## NbMoFeRu3ZnAl [P4/nmm], (101) surface
ML-DFT-PBEsol results
vacuum work function: 4.43 eV